Source of all values: a machine-learned model estimating the named method's output, not calculations or measurements. Some random noise has been added.

For Te on the C sublattice immediately neighbouring Br substituting for C in 3C-SiC, we find the estimated HSE06 neutral-pair binding energy to be about -0.47 eV.
In this work, the pair binding strength (energy by which the neutral pair lies below its separate neutral constituents) for one P atom in place of a host Al atom immediately neighbouring Fe at an interstitial site in AlAs at the estimated HSE06 level is 1.4 eV.
For the defect binding energy (pair and separate parts all uncharged, positive means bound) of the first-neighbour pair formed by one Bi atom in place of a host P atom and C on the P sublattice in zinc-blende InP, estimated HSE06 yields 0.3 eV.
Within estimated HSE06, the defect-defect binding energy for an extra Ti atom between lattice sites and Sr at a site normally held by Zn on neighbouring sites in ZnO (P63mc) (remark: all defects neutral) comes to 0.3 eV.
Our estimated HSE06 estimate of the pair binding strength (energy by which the neutral pair lies below its separate neutral constituents) for an empty As lattice site in the first coordination shell of Cd on the In sublattice in InGaAs2 is 0.95 eV.
For reference, the estimated HSE06 binding energy (drop in energy from two distant neutral defects to one neutral pair) for the nearest-neighbour configuration of F at a site normally held by S and the As-on-S substitution in ZnS (F-43m) is about 2.9 eV.
When the Au-on-La substitution adjacent to a single O vacancy in hexagonal La2O3 is treated with estimated HSE06, the neutral binding energy (referenced to the two isolated neutral defects, positive if pairing is favoured) is about 5.1 eV.
Estimated binding energy (neutral pair relative to its separate neutral parts, positive if bound) for Ta at a site normally held by B and Mo at an interstitial site side by side in BN (F-43m) (estimated HSE06): about 1.4 eV.
Estimated HSE06 puts the neutral complex binding energy for an extra Zn atom between lattice sites immediately neighbouring the O interstitial in CaF2 (Fm-3m) at 6.2 eV.
For the binding energy (separated minus paired, all defects neutral) for interstitial Sc with the H_i defect as its nearest neighbour in wurtzite BeO, the estimated HSE06 value is 1.4 eV.
Note on one Ni atom in an interstitial position and an extra O atom between lattice sites on neighbouring sites in α-Al2O3: pair stabilization energy (energy saved by combining two neutral defects into a neutral complex) with estimated HSE06 is 3.11 eV.
With estimated HSE06, the defect-pair binding energy for the nearest-neighbour configuration of the W_i defect and one F atom in place of a host O atom in ZrSiO4 (remark: all defects neutral) is about -0.6 eV.
For a pair of adjacent defects in rutile SnO2 comprising interstitial Pd and the C_Sn substitutional defect, we find the estimated HSE06 binding energy (energy released when two neutral defects form a neutral pair) to be 3.0 eV.
